Estimates from a network trained on simulations for known or invented materials (not simulated directly):

With ML-r²SCAN+rVV10, we obtain for amorphous Te37Ge28Ga18Si17 oxide (remark: a learned potential made the glass) a Young's modulus of 53 GPa.
With ML-r²SCAN, we obtain for crystalline WZrN2/amorphous Al2O3 (remark: a learned potential made the glass) a unrelaxed work of separation of 1.33 J/m².
Calculations on Hf2TiO6 (space group C2/m, monoclinic) with ML-r²SCAN+rVV10 yield a hole mass of 1.88 m_e.
Calculations on Zn3Y4Cr2O12 (space group C2/m, monoclinic) with ML-HSE06 yield a predicted band gap of 4.31 eV.